README: all listed values are machine-learned estimates of what the stated method would give and should not be cited as calculations or measurements. Some random noise has been added.

Question: For a defect pair in SiGe, ordered as zinc blende (the real alloy is random) with the Hf_Si substitutional defect next to substitutional Zn on the Si site, what is the defect binding energy (pair and separate parts all uncharged, positive means bound) in ML-HSE06? Answer: 0.4 eV.
The ML-HSE06 result for the neutral-state binding energy of a defect pair in ZnSe with Si on the Se sublattice next to Re at a site normally held by Zn is 3.3 eV.
For reference, the ML-r2SCAN minimum segregation energy (interface minus semiconductor interior, at the most favourable site) for the TaPt2/Si(001) heterointerface hosting one Be atom in place of a host Si atom (remark: an idealized interface) is -2.2 eV.
In the ML-HSE06 description of a defect pair in zinc-blende GaP with substitutional Cl on the P site next to an extra W atom between lattice sites, the binding energy (energy released when two neutral defects form a neutral pair) is 0.89 eV.
With ML-HSE06, the neutral-pair binding energy (positive when the pair is more stable than its separate neutral parts) for interstitial C next to the vanadium interstitial in Al2O3 (R-3c) is about 5.0 eV.
Here the segregation energy per dopant atom for C substituting for Si at the boundary between SiGe(001) and a film of amorphous La0.6Sc0.4O1.5 (remark: an idealized interface; a learned potential made the glass) is given by ML-r2SCAN as -1.00 eV.
For an extra C atom between lattice sites at an interface site in the Au/Ge(111) stack (remark: an idealized interface), the segregation energy (best interface site versus semiconductor bulk, negative values favour pile-up) at the ML-r2SCAN level of theory is -1.2 eV.
The ML-r2SCAN data give the relaxed film-substrate work of separation for an overlayer of Cu(111) on Ta2C(01-12) (anti-CdI2 structure) with 5.9 atoms of S per square nanometre at the buried interface (remark: not checked against measurements) as 0.8 J/m².
For the In2V complex in silicon after capturing one S atom in an interstitial position, the attachment energy (one extra neutral interstitial joining a neutral cluster, positive if bound) expected from ML-HSE06 is about 4.7 eV.
For a system consisting of the Al_Ge substitutional defect adjacent to an extra S atom between lattice sites in SiGe, ordered as zinc blende (the real alloy is random), the ML-HSE06 neutral complex binding energy is about 0.39 eV.
We consider Al3Sc(111) in contact with C49-type TiSi2(001) across an interface containing 1/2 ML of C (remark: this method has passed no lab check, and failed one on pairs that react), for which the ML-r2SCAN+rVV10 impurity-modified work of separation is 2.2 J/m².
For Cl on the O sublattice and the Cl_O substitutional defect side by side in SrTiO3, the pair binding energy (energy of the isolated neutral defects minus that of the neutral pair) expected from ML-HSE06 is about 0.22 eV.
The entry for the Hf adatom directly beside Cl at a site normally held by Se in monolayer WSe2 records the ML-HSE06 neutral binding energy (referenced to the two isolated neutral defects, positive if pairing is favoured) as 3.2 eV.
At the ML-HSE06 level, the pair binding strength (energy by which the neutral pair lies below its separate neutral constituents) for Na substituting for Ge directly beside Fe at an interstitial site in SiGe is 2.8 eV.
Based on ML-r2SCAN, the dopant segregation energy (best interface site relative to the semiconductor interior, negative if the interface is preferred) for substitutional Ge on the Si site at the Si(001) face beneath a layer of PtGe (remark: an idealized interface) is estimated at about -0.2 eV.
